Task: estimate the ML-r2SCAN with HSE06 band edges result for the $\mathrm{Va_{Sr}}$ defect in hexagonal Ga$_{2}$SrP$_{2}$ in P6$_{3}$/mmc, no. 194 (remark: further charges may be stable).
Answer: transition level above valence band (0/-1) 0.00 eV

Q: What does ML-HSE06 hybrid DFT give for the $\mathrm{N_{O}}$ defect in tetragonal Li$_{3}$NaSiO$_{4}$ in I4$_{1}$/a, no. 88 (remark: further charges may be stable)?
A: The transition level above valence band (0/-1) is 3.11 eV.

Q: What does ML-HSE06 hybrid DFT give for N on Se's site in Ge15TaTe8Se8 in P1 (remark: further charges may be stable)?
A: The transition level above valence band (0/-1) is 0.11 eV.

Task: estimate the ML-r2SCAN with HSE06 band edges result for the $\mathrm{Nb_{W}}$ defect in double perovskite WMgCa$_{2}$O$_{6}$ (remark: further charges may be stable).
Answer: transition level above valence band (0/-1) 1.14 eV

Task: estimate the ML-HSE06 hybrid DFT result for the $\mathrm{Fe_{Sc}}$ defect in monoclinic Sc$_{2}$Si$_{2}$O$_{7}$ in C2/m, no. 12 (remark: further charges may be stable).
Answer: transition level above valence band (0/-1) 3.48 eV

Task: estimate the ML-HSE06 hybrid DFT result for Al vacancy in Zn2AlPN4 in I-4 (remark: further charges may be stable).
Answer: transition level above valence band (0/-1) 1.56 eV

Q: What does ML-r2SCAN with HSE06 band edges give for the $\mathrm{N_{Al}}$ defect in triclinic Cd$_{6}$Al$_{10}$Ba$_{9}$N$_{20}$ in P$\bar{1}$, no. 2 (remark: further charges may be stable)?
A: The transition level above valence band (0/-1) is 1.76 eV.

Q: What does ML-HSE06 hybrid DFT give for C on O's site in ZnO in P63mc (remark: further charges may be stable)?
A: The transition level above valence band (0/-1) is 2.21 eV.

Task: estimate the ML-HSE06 hybrid DFT result for the $\mathrm{Va_{I}}$ defect in monoclinic P$_{10}$H$_{14}$Cu$_{2}$I$_{2}$N$_{4}$Se$_{2}$ in P2$_{1}$/c, no. 14 (remark: further charges may be stable).
Answer: transition level above valence band (0/-1) 2.27 eV

Q: What does ML-HSE06 hybrid DFT give for the $\mathrm{Ca_{Na}}$ defect in beta-NaBH$_{4}$ in P4$_{2}$/nmc, no. 137 (remark: further charges may be stable)?
A: The transition level above valence band (0/-1) is 7.45 eV.

Q: What does ML-r2SCAN+rVV10 with HSE06 band edges give for the $\mathrm{Mg_{Cd}}$ defect in tetragonal CdNa$_{4}$P$_{2}$ in I4/mmm, no. 139 (remark: further charges may be stable)?
A: The transition level above valence band (0/-1) is 1.54 eV.

Task: estimate the ML-HSE06 hybrid DFT result for the $\mathrm{C_{i}}$ defect in monoclinic C$_{20}$H$_{30}$Se in C2, no. 5 (remark: further charges may be stable).
Answer: transition level above valence band (0/-1) 3.42 eV

Q: What does ML-r2SCAN with HSE06 band edges give for W on Sb's site in Ca2ScSbO6 in P21/c (remark: further charges may be stable)?
A: The transition level above valence band (0/-1) is 4.75 eV.

Q: What does ML-r2SCAN with HSE06 band edges give for N on O's site in K2CdO2 in Pbcn (remark: further charges may be stable)?
A: The transition level above valence band (0/-1) is 2.38 eV.

Q: What does ML-HSE06 hybrid DFT give for the $\mathrm{Cr_{As}}$ defect in chalcopyrite MgGeAs$_{2}$ (remark: further charges may be stable)?
A: The transition level above valence band (0/-1) is 0.83 eV.

Task: estimate the ML-DD-RSH-CAM result for the $\mathrm{Va_{P}}$ defect in monoclinic Zn$_{2}$Si$_{2}$AsP$_{3}$ in C2, no. 5 (remark: further charges may be stable).
Answer: transition level above valence band (0/-1) 1.07 eV

Task: estimate the ML-HSE06 hybrid DFT result for Cl on O's site in Ga(IO3)3 in P63 (remark: further charges may be stable).
Answer: transition level above valence band (0/-1) 3.10 eV

Task: estimate the ML-HSE06 hybrid DFT result for the $\mathrm{N_{S}}$ defect in hexagonal Rb$_{2}$S$_{2}$ in P$\bar{6}$2m, no. 189 (remark: further charges may be stable).
Answer: transition level above valence band (0/-1) 2.39 eV

Task: estimate the ML-r2SCAN with HSE06 band edges result for Mg on Al's site in Al8SbAs7 in F-43m (remark: further charges may be stable).
Answer: transition level above valence band (0/-1) 0.28 eV

Task: estimate the ML-r2SCAN with HSE06 band edges result for the $\mathrm{Al_{i}}$ defect in rhombohedral AlF$_{3}$ in R$\bar{3}$c, no. 167 (remark: further charges may be stable).
Answer: transition level above valence band (0/-1) 8.72 eV

Task: estimate the ML-r2SCAN with HSE06 band edges result for the $\mathrm{K_{Ba}}$ defect in orthorhombic Ba$_{2}$YC$_{2}$O$_{6}$F$_{3}$ in Pbcn, no. 60 (remark: further charges may be stable).
Answer: transition level above valence band (0/-1) 1.68 eV

Task: estimate the ML-r2SCAN with HSE06 band edges result for Ga on Si's site in La2Ti2SiO9 in C2/m (remark: further charges may be stable).
Answer: transition level above valence band (0/-1) 0.88 eV

Q: What does ML-r2SCAN with HSE06 band edges give for the $\mathrm{Cl_{O}}$ defect in tetragonal Mo$_{4}$GdNa$_{5}$O$_{16}$ in I4$_{1}$/a, no. 88 (remark: further charges may be stable)?
A: The transition level above valence band (0/-1) is 4.97 eV.

Q: What does ML-r2SCAN+rVV10 with HSE06 band edges give for Mg on Ga's site in InGa2Sb3 in Cc (remark: further charges may be stable)?
A: The transition level above valence band (0/-1) is 0.01 eV.